Properties predicted by machine learning for materials that may not exist (not calculations)

Task: estimate the ML-r2SCAN+rVV10 with HSE06 band edges result for the ZrS2 (0001)/InI (010) interface.
Answer: valence band offset Ev(film) − Ev(substrate) -1.52 eV

Q: What does ML-r2SCAN with HSE06 band edges give for a HfPt3 contact on α-Ga2O3 (0001) (remark: this method failed a lab check)?
A: The electron barrier height is 0.85 eV.